Machine-learning estimates, not calculations

P63mc CdSe(10-10) on Fm-3m PbS(111); surrogate r²SCAN+rVV10; interfacial work of separation: 0.57 J m-2